Values estimated by a neural network for materials that may not exist (not simulated directly):

| Compound | Theory | Remark | Elastic modulus [GPa] |
|---|---|---|---|
| a-ZnHfGaOx (Zn:Hf:Ga = 54:28:18) | ML-r2SCAN+rVV10 | a learned potential made the glass | 107 |